Estimated by a model fitted to DFT

Task: estimate the surrogate r²SCAN+rVV10 result for Pm-3m YB6(110) on Pm-3m SrZrO3(100) (remark: this method failed a lab check: work of separation).
Answer: ideal work of separation 2.03 J/m2

Task: estimate the surrogate r²SCAN+rVV10 result for cubic CsPbBr3(110) grown on tetragonal AcOCl(001).
Answer: ideal work of separation 0.32 J/m2

Q: What does surrogate r²SCAN+rVV10 give for trigonal SrGeTeO6(0001) grown on trigonal Er2O2Se(0001)?
A: The ideal work of separation is 0.5 J/m2.

Q: What does surrogate r²SCAN+rVV10 give for rhombohedral PdCoO2(01-12) grown on SiO2(100) (P4_12_12) (remark: this method failed a lab check: work of separation)?
A: The ideal work of separation is 1.89 J/m2.